hexagonal HfMo2 (10-12) surface (space group P63/mmc)
functional: ML-r2SCAN
E_vac − EF: 3.85 eV

orthorhombic Y2Rh5B4 (102) surface (space group Fmmm)
functional: ML-r2SCAN
E_vac − EF: 3.92 eV